ML estimates (not first-principles results):

[ML-DFT (r2SCAN)] Mg4O(TaO4)2 (space group #14): shear modulus = 88 GPa
[ML-r²SCAN+rVV10] 69.9ZnO·22.6MgO·7.5In2O3 glass (remark: a learned potential made the glass): Young's modulus = 99 GPa
[ML-DFT (r2SCAN)] CaNi4Sb2 (space group #166): bulk modulus = 93 GPa
[ML-DFT (r2SCAN)] Ag9Ge2O8I (space group #12): estimated band gap = 0.38 eV